Output of a DFT surrogate for real and hypothetical materials (not first-principles results):

Formula, Symmetry, Functional, ε(0)
Au2ClF9, No. 2, ML-r2SCAN and r2SCAN+rVV10, 4.79
Mg14NiFeO16, Pmmm, "ML-r2SCAN+U, with HSE06's ε∞", 10.2
Y2(SeO4)(TeO3)2, No. 15, ML-r²SCAN, 10.7
Mg2Ac2O5, No. 64, ML-HSE06, 34.5
SrHfN2, No. 166, ML-r²SCAN, 109
LiScSe2, P-3m1, ML-r2SCANh, 18.3
calcium phosphide, No. 62, ML-r²SCAN, 16.6
Li4Ti2Al3Ga3S15, No. 9, ML-r2SCAN and r2SCAN+rVV10, 13.5